Surrogate-model predictions

Formula; Space group; Case; Method; Remark; Result
quartz-type GeO2; -; Sn atom occupying a Ge site paired with an extra, interstitial F atom; ML-estimated HSE06; shallow levels aren't counted; CBM-referenced depth of ε(+1/0) 4.68 eV
monoclinic HfO2; P21/c; interstitial F next to interstitial Ni; ML-predicted HSE06; shallow levels aren't counted; -1/-2 level relative to the VBM 5.55 eV
sapphire (Al2O3); -; vacancy of Al next to interstitial Mn; ML-estimated HSE06; -; binding energy (Fermi level at the valence band's top) 1.53 eV
SiC; -; substitutional Mn on the Si sublattice diffusing with a Si vacancy in the -1 charge state, 4H; surrogate HSE06; -; rate-limiting migration barrier 4.24 eV
zinc-blende GaAs; -; 1NN complex of a single O interstitial with Cl on the As sublattice; estimated HSE06; -; binding energy (positive if they attract) (Cl_As(+2) + O_i(0) → Cl_As–O_i(+2)) 0.36 eV
baddeleyite (ZrO2); -; extra Co atom between lattice sites in the first coordination shell of substitutional Zn on the Zr site; surrogate HSE06; -; binding energy for E_F pinned at mid-gap 1.71 eV
rutile SnO2; -; Nb_Sn-Li_i complex; estimated HSE06; -; binding energy (positive if they attract) (Nb_Sn(+1) + Li_i(+1) → Nb_Sn–Li_i(+2)) -0.27 eV
Ge-I; -; C on Ge's site next to Se on Ge's site; ML-predicted HSE06; -; defect-pair binding energy for C_Ge(0) + Se_Ge(+2) + 2 e⁻ → C_Ge–Se_Ge(0) 0.44 eV